Estimates, from a fitted model

For each compound: ML-estimated high-frequency dielectric constant; ML-estimated Debye temperature [kelvin]; ML-estimated energy of formation [eV atom⁻¹]; ML-estimated thermal conductivity k [W/(m K)]
TeCl2 (tellurium(II) chloride) = 5.0, 148, -0.51, 1.22
GeC (germanium carbide) = 7.3, 741, 0.12, 536
Sr2P3HN4 = 4.3, 456, -1.0, 3.39
CsTi2O5 [Pmmn, orthorhombic] = 4.1, 421, -3.1, 2.26
Si3(BiS3)4 [I-43d, cubic] = 8, 229, -0.56, 1.04
Hf2CrS5 = 10, 275, -1.6, 2.44
Cl4Sn = 2.9, 135, -1.1, 1.25
ScCsS2 = 5.1, 288, -2.0, 1.78
Cs3YbBr6 = 2.7, 117, -2.1, 0.64
MoF2 = 2.9, 278, -2.2, 3.89
CoH3 = 10, 644, 0.09, 18.9
Al0.238Ge0.042In0.04Ga0.68N = 4.9, 644, -0.9, 16.0
ordered In0.4Ga0.6Sb = 15, 236, -0.18, 7.0
Cs10C4O13 = 2.5, 168, -1.9, 0.84
NSb0.1275As0.0225 = 3.5, 211, 0.78, 2.47
GdSbO4 = 4.0, 407, -2.7, 5.7